formula & space group & functional & shear modulus μ [GPa] \\
\hline
Mg2AlSi4Rh & Cmcm & ML-r2SCAN & 46.6 \\